Approximate values from a learned model (not first-principles results).

- tetragonal HfO2(001) covered by PrHg(100): ML-r2SCAN+rVV10 shortest film–substrate distance 2.40 Å
- C2/c BiO2(100) on Fd-3m MgIn2S4(100): ML-r2SCAN+rVV10 shortest film–substrate distance 2.03 Å
- Fm-3m SrO(100) on R3m AlSe(0001): ML-r2SCAN+rVV10 shortest film–substrate distance 3.42 Å
- NaN3(01-12) covered by MgAl2O4(100): ML-r2SCAN+rVV10 shortest film–substrate distance 1.99 Å
- SrMg2Sb2(0001) covered by ZnGa2O4(111): ML-r2SCAN+rVV10 shortest film–substrate distance 2.01 Å
- InP(111)A covered by Ba2ZnN2(110), coincidence cell 2: ML-r2SCAN+rVV10 shortest film–substrate distance 2.15 Å
- P4/nmm BiOI(001) on Pnnm CrB4(100), fit 4: ML-r2SCAN+rVV10 shortest film–substrate distance 2.60 Å
- CuGaSe2(101) covered by Cs(110): ML-r2SCAN+rVV10 shortest film–substrate distance 3.20 Å
- trigonal La2O3(0001) covered by rhombohedral InSe(0001): ML-r2SCAN+rVV10 shortest film–substrate distance 3.25 Å
- tetragonal BaTiO3(100) covered by SnO(001): ML-r2SCAN+rVV10 shortest film–substrate distance 3.00 Å
- MgV2O6(10-1) covered by HfS2(0001), coincidence cell 4: ML-r2SCAN+rVV10 shortest film–substrate distance 2.96 Å
- SiS2(100) covered by MgO2H2(0001), coincidence cell 2: ML-r2SCAN+rVV10 shortest film–substrate distance 2.48 Å
- SrTe(100) covered by SmRh(100): ML-r2SCAN+rVV10 shortest film–substrate distance 2.70 Å
- P-4m2 InGaSb2(100) [zincblende (110)] on Pbam Ca2SnO4(010): ML-r2SCAN+rVV10 shortest film–substrate distance 1.92 Å
- LaLuO3(100) covered by ZrSe2(0001): ML-r2SCAN+rVV10 shortest film–substrate distance 2.94 Å
- Y2SiO5(10-1) covered by CdZnTe2(001) [zincblende (100)]: ML-r2SCAN+rVV10 shortest film–substrate distance 1.99 Å
- Si(111) covered by TiN(100): ML-r2SCAN+rVV10 shortest film–substrate distance 1.95 Å
- Sn(100) covered by Pt2Ge(10-11): ML-r2SCAN+rVV10 shortest film–substrate distance 2.63 Å
- Bi2Se3O10(110) covered by GeAsSe(001): ML-r2SCAN+rVV10 shortest film–substrate distance 2.99 Å
- SrBiO3(010) covered by NiGe(001): ML-r2SCAN+rVV10 shortest film–substrate distance 1.73 Å
- BeO(0001)B covered by Ag(111), coincidence cell 2: ML-r2SCAN+rVV10 shortest film–substrate distance 2.54 Å
- Ba2BiSbO6(01-12) covered by Li2S(110): ML-r2SCAN+rVV10 shortest film–substrate distance 1.89 Å
- SrCuAs(10-12) covered by Si(110): ML-r2SCAN+rVV10 shortest film–substrate distance 2.31 Å
- P-3m1 MgCl2(0001) on Cm AlGa3N4(010) [wurtzite (11-20)]: ML-r2SCAN+rVV10 shortest film–substrate distance 3.11 Å